# Approximate values from a learned model (not calculations)

crystal	space group	theory	remark	result
Ti2Ga/4H-SiC(000-1) Schottky junction	-	ML-r2SCAN with HSE06 band edges	this method failed a lab check	Schottky barrier to the valence band 2.23 eV
monoclinic RuRhSb6	C2/m, no. 12	ML-r2SCAN	-	spin polarization of the current -9 %
Ba6Pd2ZrAu	R3	ML-r2SCAN	-	single-crystal elastic constant C33 29 GPa
monoclinic Ca4Se3S	P2/c, no. 13	ML-r2SCAN+rVV10 shifted to the HSE06 gap	-	Abbe's number 16.5
CaAuPb	P63/mmc	ML-r2SCAN	-	density of states at the Fermi level 0.363 per eV per atom
tetragonal Ti2Pd2GaIn	I-42d, no. 122	ML-r2SCAN+SOC	-	linear spin-splitting coefficient of the conduction band 0.1563 eV Å
trigonal Hf3Nb4Si24Ni18Ag3	P-3m1, no. 164	ML-r2SCAN	-	reflectance at a wavelength of 650 nm 50.6 %
tetragonal Ba3Ge4Te	I4/mcm, no. 140	ML-r2SCAN+rVV10	-	cohesive energy 4.16 eV/atom
Pd5B2(11-1) deposited on HfS2(0001)	-	ML-r2SCAN+rVV10	-	shortest interatomic distance across the interface 2.22 Å
monoclinic Ti12Zn4Ga4FeAg3C8	Cm, no. 8	ML-r2SCAN	-	α_s (opaque sample) 45.3 %
tetragonal BaPdAgGe2	I-4m2, no. 119	ML-r2SCAN	-	density of states at the Fermi energy 0.494 per eV per atom
monoclinic Sr2Zn2In	C2/c, no. 15	ML-r2SCAN	-	universal elastic anisotropy (A_U) 0.30
hexagonal Mg3LaZr	P6_3mc, no. 186	ML-r2SCAN	-	lowest plasmon energy ħω_pl 11.5 eV
hexagonal Be3GeO	P-6, no. 174	ML-r2SCAN+rVV10 shifted to the HSE06 gap	-	index of refraction at 589 nm for light polarized perpendicular to the c-axis 3.89
rhombohedral Sc4PdCu2Zn	R-3m, no. 166	ML-r2SCAN	-	imaginary part of the interband dielectric function at 0.5 eV 77
triclinic Y12AlGaTe6	P-1, no. 2	ML-r2SCAN+rVV10	-	density of states at the Fermi energy 0.541 per eV per atom